However they are worded, all statements below give machine-learned estimates of the named method's results, not calculations or measurements. Some random noise has been added.

Here the sequential binding energy (energy with which the preformed neutral cluster holds one further neutral interstitial) for a vacancy with one Al on neighbouring lattice sites in Ge after capturing the H interstitial is given by ML-HSE06 as 1.95 eV.
We consider a pair of adjacent defects in zinc-blende ZnTe comprising S substituting for Te and a single Na interstitial, for which the ML-HSE06 binding energy (energy released when two neutral defects form a neutral pair) is 0.68 eV.
For the stepwise interstitial binding energy of the O_i defect attached to a vacancy with four In on neighbouring lattice sites in Si (remark: all defects neutral), ML-HSE06 yields about 1.5 eV.
Using ML-HSE06, we find that the neutral-pair binding energy for Cl on the F sublattice adjacent to a single O atom replacing F in CaF2 is -0.17 eV.
Note on the Au_i defect trapped by the vacancy-centred AlV cluster in germanium: interstitial trapping energy (energy before capture minus energy after, neutral charge states throughout) with ML-HSE06 is about 4.2 eV.
System: Sn(100) on rock salt-type HfN(001) with Cl at a coverage of 0.58 ML between them (remark: not checked against measurements); functional: ML-r2SCAN; relaxed work of adhesion: about 0.0 J/m2.
Evaluating the energy of segregation (dopant at the optimal interface site minus dopant in the semiconductor) for ScGe (CrB type) on Si(001) with the Cl interstitial at the interface (remark: an idealized interface) with ML-r2SCAN gives -4.3 eV.
Based on ML-HSE06, the complex binding energy (sum of the two neutral formation energies minus that of the neutral pair) for Pt substituting for Zn immediately neighbouring a vacancy left by a missing Ga atom in InGaZnO4 is estimated at about 3.2 eV.
[ML-HSE06] The pair binding energy (energy of the isolated neutral defects minus that of the neutral pair) for the 1NN complex of Ta on a host lattice site with substitutional O on the Ge site in Ge is 3.2 eV.
Turning to a complex of substitutional Se on the O site and H at a site normally held by O at nearest-neighbour separation in Al2O3 (C2/m), the ML-HSE06 association energy (energy released on pairing, with all species neutral) amounts to -0.27 eV.
The short answer is that the ML-r2SCAN relaxed work of adhesion for the Ag(111)/sinoite-type Si2N2O(010) interface with N at an areal density of 9.3 nm^-2 (remark: not checked against measurements) is 0.3 J/m2.
This section concerns the Lu3Si5/Ge(111) interface with Ru at an interstitial site (remark: an idealized interface), whose best-site segregation energy in ML-r2SCAN is about -3.11 eV.
